Values estimated by a neural network for real and hypothetical materials

In0.9375Ga0.0625As/GaAs0.5Sb0.5 on In0.375Al0.625As(110) was studied in ML-HSE06 + SOC (remark: this method failed a lab check), where its electron barrier from the first layer into the second equals 0.61 eV.